At the ML-r2SCAN+U shifted to the HSE06 gap level, SrNiTeN6 (P312, #149) shows a n(E ⊥ c) at 589 nm of 2.8.